Machine-learning estimates, not calculations

P-6m2 ZrTe(10-10) on Pnma Co2Si(001) by ML-r2SCAN+rVV10 => work of separation per unit area 1.49 J/m^2
GeSb2Te4(0001) deposited on PbTi3O7(001) by ML-r2SCAN+rVV10 => work of separation per unit area 0.3 J/m^2
K3Bi(10-10) deposited on InSe(0001) (P-6m2) by ML-r2SCAN+rVV10 => work of separation per unit area 0.28 J/m^2
NiSi2(111) deposited on RuO2(110) by ML-r2SCAN+rVV10 => work of separation per unit area 2.55 J/m^2
ZrRu(110) deposited on Sc2Si2O7(110) by ML-r2SCAN+rVV10 (remark: this method failed a lab check: work of separation) => work of separation per unit area 1.43 J/m^2
Ta2GaC(0001) deposited on MoSi2(110) by ML-r2SCAN+rVV10 => work of separation per unit area 4.95 J/m^2
Ti5Si4(101) deposited on BaSe(100) by ML-r2SCAN+rVV10 (remark: this method failed a lab check: work of separation) => work of separation per unit area 0.92 J/m^2
Pmmn RuB2(100) on Cmce CoGe2(111) by ML-r2SCAN+rVV10 => work of separation per unit area 2.7 J/m^2
W2C(010) deposited on Ir(111) by ML-r2SCAN+rVV10 => work of separation per unit area 5.66 J/m^2
Fd-3m MgAl2O4(100) on I4/mmm XeF2(101) by ML-r2SCAN+rVV10 => work of separation per unit area 1.68 J/m^2
monoclinic MoO2(100) deposited on Pa(101) by ML-r2SCAN+rVV10 => work of separation per unit area 4.19 J/m^2
Sn(100) deposited on LaAsTe(001) by ML-r2SCAN+rVV10 (remark: this method failed a lab check: work of separation) => work of separation per unit area 0.85 J/m^2
Ti2O3(0001) deposited on Zr(0001) by ML-r2SCAN+rVV10 => work of separation per unit area 2.21 J/m^2
I4/mcm Pt3Ge(101) on Fm-3m Ni(111) by ML-r2SCAN+rVV10 => work of separation per unit area 3.73 J/m^2
Ti2InN(0001) deposited on KErTe2(0001) by ML-r2SCAN+rVV10 (remark: this method failed a lab check: work of separation) => work of separation per unit area 0.41 J/m^2
Tm(10-10) deposited on MgAl2C2(0001) by ML-r2SCAN+rVV10 (remark: this method failed a lab check: work of separation) => work of separation per unit area 2.04 J/m^2
RhTe(10-10) deposited on PtSi(101) by ML-r2SCAN+rVV10 => work of separation per unit area 1.17 J/m^2
Ba(110)/V-terminated V3Si(001) by ML-r2SCAN+rVV10 (remark: this method has passed no lab check, and failed one on pairs that react) => interface separation energy 1.81 J/m^2
IrGe4(10-11) deposited on InGaAs2(100) [zincblende (110)] by ML-r2SCAN+rVV10 (remark: this method failed a lab check: work of separation) => work of separation per unit area 0.99 J/m^2
Zn(0001)/BaWO4(101) by ML-r2SCAN+rVV10 (remark: this method failed a lab check: a work of adhesion's change between two substrates) => interface separation energy 0.36 J/m^2
CoSi2(110) deposited on LuIr2(100) by ML-r2SCAN+rVV10 => work of separation per unit area 3.81 J/m^2
Fm-3m Fe3Si(110) on Fm-3m Mg2Si(111) by ML-r2SCAN+rVV10 (remark: this method failed a lab check: work of separation) => work of separation per unit area 1.68 J/m^2
Fddd TiGe2(001) on Fm-3m Co2MnSn(111) by ML-r2SCAN+rVV10 => work of separation per unit area 3.88 J/m^2
Ti3AlC(100) deposited on YSb(100) by ML-r2SCAN+rVV10 => work of separation per unit area 1.63 J/m^2